Neural-network predictions for real and hypothetical materials (not simulated directly).

| compound | space group | case | theory | remark | result |
|---|---|---|---|---|---|
| amorphous hafnium magnesium silicon oxide (Mg/(Hf+Mg+Si) = 0.24, Si/(Hf+Mg+Si) = 0.23) | - | - | ML-r²SCAN+rVV10 | a learned potential made the glass | E 125 GPa |
| bismuth oxyiodide monolayer contacted by tungsten(100) | - | - | ML-r²SCAN+rVV10 with HSE06 band edges | this method failed a lab check | n-type SBH -0.70 eV |
| Sr<sub>2</sub>Nb<sub>2</sub>O<sub>7</sub> (strontium pyroniobate) | P-1, #2 | (100) face | ML-r²SCAN | - | γ<sub>surf</sub> 0.57 J/m^2 |
| C11H16Cl2I2OPdSe | P-1 | - | ML-r²SCAN+rVV10 | - | electron band mass 5.8 m_0 |
| WSi<sub>2</sub>N<sub>4</sub> monolayer contacted by palladium(110) | - | - | ML-r²SCAN+rVV10 with HSE06 band edges | this method failed a lab check | n-type SBH 1.00 eV |
| Mg3HgS4 | P-43m | interstitial P | an ML model of the study of a defect (r²SCAN, against HSE06's band edges) | further charges may be stable | E<sub>form</sub> (mid-gap Fermi level, growth conditions favoring the defect) 2.87 eV |
| CrW in contact with a-HfO<sub>2</sub> | - | - | ML-r²SCAN | a learned potential made the glass | unrelaxed work of separation 3.01 J/m^2 |
| Ga<sub>7</sub>AlO<sub>12</sub> (gallium aluminum oxide) | P-1, #2 | magnesium at the gallium position (Mg<sub>Ga</sub>) | ML-HSE | further charges may be stable | (0/-) level relative to the valence band maximum 0.77 eV |
| NaSrSi4 | R3m | - | ML-r²SCAN | - | predicted band-gap energy 0.00 eV |
| Na<sub>3</sub>VO<sub>4</sub> (trisodium orthovanadate) | Pmn2<sub>1</sub>, #31 | (120) face | ML-r²SCAN+rVV10 | - | ionization potential (IP) 5.18 eV |
| Sc2SnTe | R-3m | (10-14) surface | ML-r²SCAN+rVV10 | - | work function φ 4.15 eV |
| cubic scandium oxide (110) deposited on rhombohedral iridium trifluoride (01-12) | - | - | ML-r²SCAN+rVV10 | this method failed a lab check | separation work 2.01 J/m^2 |
| In<sub>0.25</sub>Ga<sub>0.75</sub>As<sub>0.125</sub>Sb<sub>0.875</sub>/In<sub>0.0625</sub>Al<sub>0.9375</sub>As heterostructure, pseudomorphic on GaSb(001) | - | - | ML-HSE06+SOC | this method failed a lab check | valence band discontinuity ΔE<sub>v</sub> (positive if higher in In<sub>0.25</sub>Ga<sub>0.75</sub>As<sub>0.125</sub>Sb<sub>0.875</sub>) 0.79 eV |
| KRb4Mg2Zn2Bi5 | P2_1/m | - | ML-r²SCAN+rVV10 | - | m<sub>h</sub> 0.58 m_0 |
| Cr3Pd2Rh3 | R-3 | - | ML-GGA-PBEsol | - | modulus of rigidity 107 GPa |
| LaYAs<sub>2</sub> (lanthanum yttrium arsenide) | R-3m, #166 | - | ML-r²SCAN | - | mean linear CTE at 300 K 9.7 ppm/K |
| RbTl<sub>7</sub>U<sub>2</sub>O<sub>10</sub> (rubidium thallium uranium oxide) | Pm, #6 | - | ML-G0W0 with spin-orbit coupling | - | predicted band-gap energy 2.89 eV |
| Fm-3m BaS(100) on Fm-3m Rb2SnCl6(100) | - | - | ML-r²SCAN+rVV10 | this method failed a lab check | separation work 0.22 J/m^2 |
| amorphous silicon magnesium strontium oxide (Mg/(Si+Mg+Sr) = 0.38, Sr/(Si+Mg+Sr) = 0.12) | - | - | ML-r²SCAN | a learned potential made the glass | predicted E<sub>g</sub> including tail states 4.31 eV |
| hexagonal hafnium(0001) deposited on hexagonal cadmium sulfide (0001)A | - | - | ML-r²SCAN+rVV10 | this method failed a lab check | separation work 2.66 J/m^2 |
| interface between Cu<sub>3</sub>Au(111) and rhombohedral trifluoride-structured aluminum fluoride (11−20) | - | - | ML-r²SCAN+rVV10 | this method failed a lab check | ideal work of separation (W<sub>sep</sub>) 0.28 J/m^2 |
| SiSe<sub>2</sub> (silicon(IV) selenide) | P2<sub>1</sub>/c, #14 | pair of Se_Si and Si_Se antisite defects, charge: 0 | ML-r²SCAN+rVV10 | - | total energy change on exchanging the positions of two nearby atoms 4.31 eV |
| zirconium disilicide/gallium nitride (10-10) Schottky contact | - | - | ML-r²SCAN with HSE06 band edges | this method failed a lab check | n-type SBH 0.74 eV |
| TiCaCl<sub>6</sub> (titanium calcium chloride) | R3, #146 | (11-23) face | ML-r²SCAN+rVV10 | - | γ<sub>surf</sub> 0.25 J/m^2 |